Estimates for ideal, clean interfaces

[ML-predicted r2SCAN+rVV10] P4/mmm FeNi(100) on P-1 Mg2V2O7(010) (remark: this method failed a lab check: work of separation): work of separation = 1.88 J/m²